Compound, Symmetry, System, Theory, Remark, Result
Cs2Ca6Si4O15, P2/c, "yttrium substitutional on calcium (Y_Ca), in the growth that favours it most", ML-r²SCAN with HSE06 band edges, further charges may be stable, formation energy with Fermi level in mid gap -0.55 eV
zinc tin nitride (ZnSnN2), Pna21, indium substitutional on tin (In_Sn), "an ML model of the study of a defect (r²SCAN, against HSE06's band edges)", further charges may be stable, "defect's formation energy in mid-gap, under the growth that favours it 1.49 eV"
dimagnesium germanide (Mg2Ge), Fm-3m, interstitial hydrogen atom (H_i), "an ML model of the study of a defect (r²SCAN, against HSE06's band edges)", further charges may be stable, "defect's formation energy in mid-gap, under the growth that favours it 1.57 eV"
SrYF5, C2/c, "magnesium substitutional on yttrium (Mg_Y), in the growth that favours it most", ML-r²SCAN with HSE06 band edges, further charges may be stable, formation energy with Fermi level in mid gap -0.81 eV